Estimates, from a fitted model

# ML-estimated band gap [eV]; ML-estimated heat of formation [eV per atom]; ML-estimated isotropic shear modulus [GPa]; ML-estimated elastic modulus [GPa]
Ga0.96Sb15.04Se21S3 1.13, -0.28, 14.7, 36.2
Cu2In0.95Y0.05AlSe4 1.67, -0.67, 24.5, 65
K2Fe2HP4O14 2.64, -2.30, 34.5, 84
FeZnW3O8 1.24, -1.93, 69, 183
SrTi0.6Zr0.4O3 3.34, -3.54, 100, 248
Ce8Sb2S14.4Se0.6 1.95, -2.00, 29.6, 76
monoclinic HCrSiMoO6 (C2/c, monoclinic) 2.28, -2.29, 71, 177
Rb6PS5I 3.08, -1.30, 7.0, 17.9